Estimates for ideal, clean interfaces

ML-r2SCAN+rVV10 predicts that WP2 (010) on a NbSi2 (10-11) substrate has an ideal work of separation (W_sep) of 2.16 J/m2.
ML-r2SCAN+rVV10 gives SrHg (110) on a SiC2N4 (110) substrate (remark: this method failed a lab check: work of separation) an ideal work of separation (W_sep) of 1.18 J/m2.
ML-r2SCAN+rVV10 gives AlGaN2 (100) [wurtzite (11-20)] on a NaNO3 (10-11) substrate an ideal work of separation (W_sep) of 0.77 J/m2.
ML-r2SCAN+rVV10 predicts that Nb3Au (110) on a Sc4C3 (110) substrate (remark: this method failed a lab check: work of separation) has an ideal work of separation (W_sep) of 3.16 J/m2.
ML-r2SCAN+rVV10 gives MnAl (201) on a Cu3TaSe4 (110) substrate (remark: this method failed a lab check: work of separation) an ideal work of separation (W_sep) of 1.47 J/m2.
ML-r2SCAN+rVV10 predicts that NbTe4 (111) on a Pt (111) substrate has an ideal work of separation (W_sep) of 2.1 J/m2.
ML-r2SCAN+rVV10 predicts that Ag (111) on a CaIn2P2 (0001) substrate (remark: this method failed a lab check: work of separation) has an ideal work of separation (W_sep) of 1.97 J/m2.
ML-r2SCAN+rVV10 gives Pd (110) on a Pt3Si (11-1) substrate an ideal work of separation (W_sep) of 3.49 J/m2.